At the ML-r2SCAN+rVV10 shifted to the HSE06 gap level, C14H15KO3 (space group P2_1) shows an Abbe value of 26.8. At the ML-r2SCAN shifted to the HSE06 gap level, O6PdRaTe (space group P312) shows an Abbe value of 15.1. At the ML-r2SCAN shifted to the HSE06 gap level, Ca2Y12GeAs8O42 (space group P-1) shows an Abbe value of 52.7. At the ML-r2SCAN+U+rVV10 shifted to the HSE06 gap level, Br28Fe4SSe3 (space group P-3m1) shows an Abbe value of 4.87. At the ML-r2SCAN+rVV10 shifted to the HSE06 gap level, AgK5O2Po (space group P4/mmm) shows an Abbe value of 10.6. According to ML-r2SCAN shifted to the HSE06 gap, FrY(CO3)2 (space group C2/c) has an Abbe value of 60.2. According to ML-r2SCAN+rVV10 shifted to the HSE06 gap, B8H14N2O5 (space group Cc) has an Abbe value of 64. According to ML-r2SCAN+rVV10 shifted to the HSE06 gap, Cs2LiTlCl4 (space group P2/m) has an Abbe value of 30.4.